# Neural-network predictions for real and hypothetical materials (not simulated directly)

We ran ML-r²SCAN+rVV10 on Sc₂P₂N(101̄4) in R3̄m and found that its work function φ is 4.27 eV.
When TaSn₂O₆(221) in Cmmm is calculated with ML-DFT (r2SCAN), the work function φ is 4.73 eV.
We ran ML-r²SCAN+rVV10 on MoNb₃(331) in Fm3̄m and found that its work function φ is 4.19 eV.
When Rh₂Ho₃Si₃(010) in Cmcm is calculated with ML-DFT (PBEsol), the work function φ is 3.12 eV.
We ran ML-r²SCAN+rVV10 on Rh₁₂Th₂As₇(101̄0) in P3̄ and found that its work function φ is 4.55 eV.
When In₂Mg₃B₂(101̄1) in R3̄m is calculated with ML-DFT (r2SCAN), the work function φ is 3.79 eV.
We ran ML-r²SCAN+rVV10 on the (0001) surface of W4Co7Si in R-3m and found that its work function φ is 4.89 eV.
When the (100) surface of Nb6Fe16Si7 in Fm-3m is calculated with ML-DFT (r2SCAN), the work function φ is 4.33 eV.
We ran ML-DFT (r2SCAN) on Sn₃Pm(202̄1) in P6₃/mmc and found that its work function φ is 3.91 eV.
We ran ML-r²SCAN+rVV10 on Hf₂₅Te₅₂(0001) in P3̄ and found that its work function φ is 5.07 eV.
We ran ML-DFT (r2SCAN) on Zn₂Ba₃Sb₄(001) in C2/m and found that its work function φ is 3.43 eV.
When AuNiHf₄P₂(001) in Pm is calculated with ML-DFT (r2SCAN), the work function φ is 3.83 eV.
We ran ML-DFT (r2SCAN) on AlFeN(103) in P4/nmm and found that its work function φ is 3.81 eV.
We ran ML-DFT (r2SCAN) on antiperovskite SnSc₃C(100) and found that its work function φ is 3.33 eV.
We ran ML-DFT (r2SCAN) on the (10-11) surface of Nb5CrBC in P-62m and found that its work function φ is 3.72 eV.
We ran ML-DFT (r2SCAN) on Ba₂CuK(110) in I4̄2d and found that its work function φ is 2.24 eV.